tetragonal Sc₅SbTe₄(001) [I4/m]
functional: ML-r²SCAN+rVV10
WF: 3.33 eV

Sr₂GeSe₄(010) on a SmSI(0001) substrate
functional: ML-r²SCAN+rVV10
remark: this method failed a lab check
interfacial work of separation: 0.22 J/m2

BaCa2O3 [Pmma]
functional: ML-r2SCAN
r2SCAN-calculated ε_inf: 3.75

orthorhombic Bi₇ZrLa₇SO₂₂ [Cmm2]
functional: ML-r2SCAN
static dielectric constant κ: 28.4